Output of a DFT surrogate for possibly hypothetical materials (not first-principles results).

NbTa3Ti4Gd4Ba4O28 (P2/m) by ML-DFT (r2SCAN) -> incompressibility 157 GPa
Nb4InS8 (F-43m) by ML-DFT (r2SCAN) -> incompressibility 79 GPa
WMgLaLiN4 (P21/c) by ML-DFT (r2SCAN) -> incompressibility 87 GPa
Co3ScGeC (P6/mmm) by ML-DFT (r2SCAN) -> incompressibility 209 GPa
Ga4Pt3RhSr2 (P-4m2) by ML-DFT (r2SCAN) -> incompressibility 108 GPa
HfEuCsSiS3 (P4/nmm) by ML-r²SCAN+rVV10 -> incompressibility 45.4 GPa
IrRe5Ti6 (Immm) by ML-DFT (r2SCAN) -> incompressibility 244 GPa
Cd3Rb2SiAs4 (C222) by ML-r²SCAN+rVV10 -> incompressibility 31.8 GPa
Ag2LiAsTeS3 (Pmn21) by ML-r²SCAN+rVV10 -> incompressibility 39.7 GPa
Co2Rb6F3Cl7 (Pa-3) by ML-r²SCAN+rVV10 -> incompressibility 23.8 GPa
ScLi4P2 (I4/mmm) by ML-DFT (r2SCAN) -> incompressibility 58 GPa
MnCa3SbAs3Se8I4 (Pnma) by ML-r²SCAN+rVV10 -> incompressibility 28.4 GPa